Neural-network predictions for possibly hypothetical materials (not calculations).

ML-DFT-HSE06 predicts that the (110) surface plane of tetragonal gadolinium orthovanadate (I4_1/amd, No. 141) (from the bulk band edges) has an ionization energy of 8.9 eV.